Pt2Rh3 in Cmcm, (010) facet; ML-RPBE; adsorption energy of atomic carbon at the GGA-RPBE level 1.91 eV
GeIr2O6 in Cmmm, (151) facet; ML-RPBE; adsorption energy of atomic chlorine at the GGA-RPBE level -0.22 eV
Al9Cu10W in P1, (130) facet; ML-RPBE; adsorption energy of atomic hydrogen at the GGA-RPBE level -0.41 eV
DyCuMg in P-62m, (11-21) surface; ML-RPBE; adsorption energy of atomic sulfur at the GGA-RPBE level -2.99 eV